Estimates for ideal, clean interfaces

palladium diantimonide (100) grown on V6Si5 (110); ML-predicted r2SCAN+rVV10; work of separation W_sep: 2.13 J/m²
rubidium hydride (110) grown on CaPtO3 (110); ML-predicted r2SCAN+rVV10; work of separation W_sep: 1.44 J/m²
Fm-3m ZrB12(111) on I41/amd TbVO4(110); ML-predicted r2SCAN+rVV10 (remark: this method failed a lab check: work of separation); work of separation W_sep: 1.54 J/m²
AuSn (10-10) grown on copper (111); ML-predicted r2SCAN+rVV10; work of separation W_sep: 2.03 J/m²
titanium (10-10) grown on scandium vanadate (110); ML-predicted r2SCAN+rVV10 (remark: this method failed a lab check: work of separation); work of separation W_sep: 4.01 J/m²
YGe3 (021) grown on YbHg (100); ML-predicted r2SCAN+rVV10; work of separation W_sep: 2.32 J/m²
P6222 TaGe2(0001) on R-3m KSmS2(10-14); ML-predicted r2SCAN+rVV10 (remark: this method failed a lab check: work of separation); work of separation W_sep: 0.97 J/m²
HoMg (110) grown on NdGa2 (0001); ML-predicted r2SCAN+rVV10; work of separation W_sep: 2.36 J/m²
Pm-3m TmAu(110) on Fm-3m HfB12(110); ML-predicted r2SCAN+rVV10; work of separation W_sep: 3.51 J/m²
interface between titanium aluminide (101) and YLF (112); ML-predicted r2SCAN+rVV10 (remark: this method failed a lab check: a work of adhesion's change between two substrates); work of separation W_sep: 0.65 J/m²
Fm-3m ScS(100) on I4/mcm Nb5Ge3(211); ML-predicted r2SCAN+rVV10; work of separation W_sep: 1.55 J/m²
molybdenum digermanide (101) grown on BaAg5 (11-21); ML-predicted r2SCAN+rVV10; work of separation W_sep: 2.01 J/m²
Fm-3m RbF(100) on P4/nmm LaCuOSe(101); ML-predicted r2SCAN+rVV10; work of separation W_sep: 0.66 J/m²
Zr2InN (0001) grown on strontium cyanamide (11-20); ML-predicted r2SCAN+rVV10 (remark: this method failed a lab check: work of separation); work of separation W_sep: 1.12 J/m²
NbPd3 (112) grown on titanium aluminide (001); ML-predicted r2SCAN+rVV10; work of separation W_sep: 4.46 J/m²
molybdenum disilicide (001) grown on gallium(II) sulfide (0001); ML-predicted r2SCAN+rVV10 (remark: this method failed a lab check: work of separation); work of separation W_sep: 0.38 J/m²
Nb3Si (100) grown on zirconium nitride (100); ML-predicted r2SCAN+rVV10; work of separation W_sep: 2.69 J/m²
AuSn4 (110) grown on zinc tungstate (111); ML-predicted r2SCAN+rVV10 (remark: this method failed a lab check: work of separation); work of separation W_sep: 0.43 J/m²
P213 PdGa(110) on Fm-3m NaCl(110); ML-predicted r2SCAN+rVV10 (remark: this method failed a lab check: work of separation); work of separation W_sep: 0.47 J/m²
SRO (100) grown on cubic tantalum nitride (100); ML-predicted r2SCAN+rVV10; work of separation W_sep: 2.5 J/m²
AuSn4 (001) grown on indium phosphide (110); ML-predicted r2SCAN+rVV10 (remark: this method failed a lab check: work of separation); work of separation W_sep: 0.89 J/m²
tantalum phosphide (103) grown on yttrium dihydride (111); ML-predicted r2SCAN+rVV10; work of separation W_sep: 2.02 J/m²
Cu2HgGeS4 (001) grown on CZTS (001); ML-predicted r2SCAN+rVV10; work of separation W_sep: 1.05 J/m²
neodymium antimonide (100) grown on vanadium nitride (100); ML-predicted r2SCAN+rVV10; work of separation W_sep: 1.22 J/m²
Pnma PtSi(011) on Fm-3m Pd(100); ML-predicted r2SCAN+rVV10; work of separation W_sep: 3.88 J/m²
Ti2Se (010) grown on hafnium ditelluride (0001); ML-predicted r2SCAN+rVV10; work of separation W_sep: 1.08 J/m²
cobalt monosilicide (100) grown on tantalum carbide (100); ML-predicted r2SCAN+rVV10; work of separation W_sep: 2.95 J/m²
β-MoTe2 (001) grown on holmium (10-11); ML-predicted r2SCAN+rVV10; work of separation W_sep: 1.91 J/m²
cubic tantalum nitride (100) grown on iron rhodium (110); ML-predicted r2SCAN+rVV10; work of separation W_sep: 2.51 J/m²
TmTl (110) grown on lanthanum nitride (100); ML-predicted r2SCAN+rVV10 (remark: this method failed a lab check: work of separation); work of separation W_sep: 1.36 J/m²
calcium magnesium nitride (0001) grown on magnesium germanium arsenide (100); ML-predicted r2SCAN+rVV10; work of separation W_sep: 1.04 J/m²
Rb2HgO2 (110) grown on Mg2PN3 (100); ML-predicted r2SCAN+rVV10; work of separation W_sep: 1.28 J/m²